Formula  Functional  Remark  E_form [eV atom⁻¹]
amorphous Sb38Si25As16In21  ML-r2SCAN+rVV10  a learned potential made the glass  0.0
amorphous AlSiCH (atomic ratio Al:Si:C:H = 64:13:9:14, mass density 2.239 g cm⁻³)  ML-r2SCAN+rVV10  a learned potential made the glass  0.1
amorphous H54B22N19C5 at 1.897 g/cm³  ML-r2SCAN+rVV10  a learned potential made the glass  -0.4
ZrTiTaSi glass (atomic ratio Zr:Ti:Ta:Si = 38:35:11:16)  ML-r2SCAN  a learned potential made the glass  -0.2
amorphous GeTeS (atomic ratio Ge:Te:S = 12:52:36)  ML-r2SCAN+rVV10  a learned potential made the glass  0.0
amorphous Sn38In31Ga19Si12 oxide  ML-r2SCAN+rVV10  a learned potential made the glass  -1.9
amorphous Ge–Zr–Hf–O (18.7 at.% Ge, 11.7 at.% Zr, 3 at.% Hf and 66.7 at.% O)  ML-r2SCAN+rVV10  a learned potential made the glass  -2.6
TaSi glass (atomic ratio Ta:Si = 81:19)  ML-r2SCAN  a learned potential made the glass  -0.1
amorphous SiBOH (atomic ratio Si:B:O:H = 65:24:3:8, mass density 1.671 g cm⁻³)  ML-r2SCAN+rVV10  a learned potential made the glass  0.3
amorphous Sn–Si–Zn–O (28.7 at.% Sn, 3.1 at.% Si, 2.4 at.% Zn and 65.9 at.% O)  ML-r2SCAN+rVV10  a learned potential made the glass  -1.8
amorphous SbTeSe (atomic ratio Sb:Te:Se = 49:22:29)  ML-r2SCAN+rVV10  a learned potential made the glass  -0.1
amorphous Al–O–N (41.1 at.% Al, 53.6 at.% O and 5.3 at.% N)  ML-r2SCAN+rVV10  a learned potential made the glass  -3.0